In place of calculations or measurements, all entries below give a machine-learned model's estimate of what the named method would yield. Some random noise has been added.

Here the relaxed separation work (lower of the values for leaving the impurity on the film or on the substrate) for Ir(111) bonded to delafossite-type PtCoO2(11-20) with C at a dose of 6.9e14 cm^-2 in between (remark: not checked against measurements) is given by ML-r2SCAN as 2.0 J/m2.
Estimated work of separation for In(101) deposited over Mn at a coverage of 1/4 ML on Sr-ended cubic perovskite-type SrVO3(001) (remark: not checked against measurements) (ML-r2SCAN): 0.5 J/m².
ML-r2SCAN+rVV10 predicts the relaxed separation energy per unit area for an interface holding 12.3 atoms of Mn per square nanometre between Na(110) and Ru-ended caesium chloride-type RuSi(111) (remark: this method has passed no lab check, and failed one on pairs that react) to be 1.8 J/m².
Density functional theory with ML-r2SCAN+rVV10 puts the impurity-modified work of separation for the Cu(111)/Al2O3(11-20) (corundum structure) interface with a sheet density of 9.4e14 B atoms per cm² (remark: this method failed a lab check: a work of adhesion's change between two substrates) at 1.5 J/m².
Method: ML-r2SCAN+rVV10; property: work of separation; structure: CuAu(101) bonded to C54-type TiSi2(111) with an amount of B equivalent to 0.40 ML in between (remark: this method has passed no lab check, and failed one on pairs that react); value: 2.15 J/m2.
According to ML-r2SCAN+rVV10, the relaxed separation work for Sr(111) on ζ-Fe2N-type V2C(111) with 1.88 ML of H trapped beneath the film (remark: this method has passed no lab check, and failed one on pairs that react) equals 2.11 J/m².
The ML-r2SCAN+rVV10 prediction for the work of adhesion (energy per area to part the interface into relaxed surfaces, leaving the impurity where the energy is lower) of the Pt(111)/La-ended La2SiO5(010) (X1 oxyorthosilicate structure) boundary decorated with Ti at 1/2 monolayer coverage (remark: this method failed a lab check: a work of adhesion's change between two substrates) is about 1.52 J/m².
For the relaxed adhesion energy (work per area to split the interface, minimized over which surface keeps the impurity) for TiN(001) on MoB(112) (α-MoB structure) with B impurities at 5.2e14 cm⁻² where the two meet (remark: not checked against measurements), the ML-r2SCAN value is 1.7 J/m².
The ML-r2SCAN interfacial work of separation for Al3Sc(111) deposited over B impurities at 8.4e14 cm⁻² on C49-type TiSi2(001) (remark: not checked against measurements) is 2.17 J/m2.
Method: ML-r2SCAN; property: work of separation (relaxed separated slabs minus the joined interface, per unit area, with the impurity on its preferred side); structure: Pd(111) bonded to β-silicon nitride-type Si3N4(10-10) with F at a coverage of 0.57 ML in between (remark: not checked against measurements); value: 0.1 J/m².
ML-r2SCAN puts the relaxed work of separation (impurity left on the energetically preferred surface) for Be(0001) on MgF2(101) (rutile structure) with B at a coverage of 0.42 ML where the two meet (remark: not checked against measurements) at 0.0 J/m².
Estimated interfacial work of separation (both surfaces relaxed, impurity retained by the one that binds it more strongly) for the CuZn(110)/Mo2C(111) (ζ-Fe2N structure) stack with Cl at a dose of 1.4e15 cm^-2 between the layers (remark: this method has passed no lab check, and failed one on pairs that react) (ML-r2SCAN+rVV10): 2.1 J/m².
The ML-r2SCAN number for the relaxed work of separation (cost per unit area of detaching the film, with the impurity on the more favourable face) of an overlayer of NiAl(110) on B-ended aluminium diboride-type ZrB2(0001) with 1.4e15 atoms/cm² of H at the buried interface (remark: not checked against measurements) is 0.61 J/m2.
Question: For an overlayer of Mg(0001) on TiB(210) (FeB structure) with 10.2 Zr atoms per square nanometre at the buried interface (remark: this method has passed no lab check, and failed one on pairs that react), what is the interfacial work of separation (both surfaces relaxed, impurity retained by the one that binds it more strongly) in ML-r2SCAN+rVV10? Answer: 1.81 J/m².
The ML-r2SCAN+rVV10 functional places the relaxed separation work (lower of the values for leaving the impurity on the film or on the substrate) for the In(101)/Hf-ended orthorhombic perovskite-type SrHfO3(101) interface after the addition of 12.8 atoms/nm² of Al (remark: this method failed a lab check: a work of adhesion's change between two substrates) at 1.4 J/m2.
ML-r2SCAN work of adhesion (energy per area to part the interface into relaxed surfaces, leaving the impurity where the energy is lower) for the Ru(0001)/rutile-type SnO2(110) interface after the addition of C at a dose of 9.3e14 cm^-2 (remark: not checked against measurements): 1.7 J/m².
System: a layer of Rh(111) on a substrate of CaCO3(10-14) (calcite structure) with 5.0e14 atoms/cm² of Mg sandwiched between them (remark: not checked against measurements); functional: ML-r2SCAN; interfacial work of separation: 0.6 J/m2.
Q: What is the ML-r2SCAN+rVV10 work of separation after relaxation for the Pb(111)/rutile-type MgF2(110) interface with O at a dose of 5.1e14 cm^-2 (remark: this method failed a lab check: a work of adhesion's change between two substrates)? A: 0.5 J/m2.
